Surrogate-model predictions

{"compound": "monoclinic ZrO2", "space_group": "P21/c", "system": "complex of La on the Zr site and an extra, interstitial Mn atom", "method": "ML-predicted HSE06", "binding energy (positive if they attract) (La_Zr(-1) + Mn_i(+3) → La_Zr–Mn_i(+2)) [eV]": 0.93}